# A fitted model's guesses for materials that may not exist (not first-principles results)

Task: estimate the ML-r2SCAN+rVV10 with HSE06 band edges result for R-3m KErTe2(10-14) on C2/m Gd3BiO3(001) (remark: 4f levels left out).
Answer: valence band discontinuity ΔE_v (positive if higher in the film) -1.93 eV

Q: What does ML-r2SCAN+rVV10 with HSE06 band edges give for the orthorhombic Sr2Ta2O7 (010)/cubic CdSe (110) heterojunction?
A: The valence band discontinuity ΔE_v (positive if higher in the film) is -2.09 eV.

Task: estimate the ML-r2SCAN+rVV10 with HSE06 band edges result for the tetragonal InGaSb2 (112) [zincblende (110)]/trigonal CaI2 (0001) heterojunction.
Answer: valence band discontinuity ΔE_v (positive if higher in the film) 2.46 eV

Q: What does ML-r2SCAN+rVV10 with HSE06 band edges give for Fm-3m RbF(100) on Cmc21 Rb2Se3(110), fit 2?
A: The valence band discontinuity ΔE_v (positive if higher in the film) is -3.31 eV.

Q: What does ML-r2SCAN+rVV10 with HSE06 band edges give for I-4 ZnGa2Te4(100) on P2/c ScTaO4(11-1)?
A: The valence band discontinuity ΔE_v (positive if higher in the film) is 2.62 eV.

Task: estimate the ML-r2SCAN+rVV10 with HSE06 band edges result for the orthorhombic AlGaN2 (100) [wurtzite (11-20)]/cubic C (100) heterojunction.
Answer: valence band discontinuity ΔE_v (positive if higher in the film) -1.86 eV

Q: What does ML-r2SCAN+rVV10 with HSE06 band edges give for the hexagonal BaAgP (0001)/tetragonal PbClF (001) heterojunction?
A: The valence band discontinuity ΔE_v (positive if higher in the film) is 4.28 eV.

Q: What does ML-r2SCAN+rVV10 with HSE06 band edges give for the cubic InAs (110)/hexagonal InGaO3 (0001) heterojunction?
A: The valence band discontinuity ΔE_v (positive if higher in the film) is 2.87 eV.

Q: What does ML-r2SCAN+rVV10 with HSE06 band edges give for the rhombohedral RbHoS2 (11-20)/rhombohedral CrCl3 (0001) heterojunction (remark: 4f levels left out)?
A: The valence band discontinuity ΔE_v (positive if higher in the film) is 2.76 eV.

Task: estimate the ML-r2SCAN+rVV10 with HSE06 band edges result for the rhombohedral La4Ti3O12 (10-14)/tetragonal SnO2 (110) heterojunction.
Answer: valence band discontinuity ΔE_v (positive if higher in the film) 0.41 eV

Q: What does ML-r2SCAN+rVV10 with HSE06 band edges give for the cubic AlAs (110)/hexagonal SrCuAs (10-12) heterojunction?
A: The valence band discontinuity ΔE_v (positive if higher in the film) is -1.27 eV.

Task: estimate the ML-r2SCAN+rVV10 with HSE06 band edges result for the orthorhombic BiF3 (100)/rhombohedral SnSb2Te4 (0001) heterojunction.
Answer: valence band discontinuity ΔE_v (positive if higher in the film) -4.17 eV

Task: estimate the ML-r2SCAN+rVV10 with HSE06 band edges result for the cubic AlP (100)/cubic SrZrO3 (100) heterojunction.
Answer: valence band discontinuity ΔE_v (positive if higher in the film) 1.94 eV

Q: What does ML-r2SCAN+rVV10 with HSE06 band edges give for I-42d ZnSnP2(110) on Cmcm AgCuS(110), fit 2?
A: The valence band discontinuity ΔE_v (positive if higher in the film) is -0.27 eV.

Q: What does ML-r2SCAN+rVV10 with HSE06 band edges give for the monoclinic CaGa4O7 (20-1)/cubic CeO2 (111) heterojunction?
A: The valence band discontinuity ΔE_v (positive if higher in the film) is 0.11 eV.

Task: estimate the ML-r2SCAN+rVV10 with HSE06 band edges result for P-3m1 MgBr2(0001) on C2/c CaAl4O7(11-1).
Answer: valence band discontinuity ΔE_v (positive if higher in the film) -0.87 eV